These calculated values have been blurred a little, so none is exact

{"compound": "monoclinic HfO2", "space_group": "P21/c", "system": "W on Hf's site next to Y on Hf's site", "method": "approximate HSE06", "+1/0 thermodynamic level below the CBM [eV]": 2.85}